Rough figures, taken from calculations and perturbed at random

Calculations on a nearest-neighbor pair of a Si atom occupying a Zr site and Ca at a Zr site in monoclinic ZrO2 (P21/c) with approximate HSE06 (remark: some electrons of Ca_Zr–Si_Zr(-3) may be the host's own) yield a transition level above valence band (-2/-3) of 5.33 eV.

Calculations on substitutional Au on the Si sublattice in Si-I with approximate HSE06 yield a (0/-1) level measured from the valence band maximum of 0.86 eV.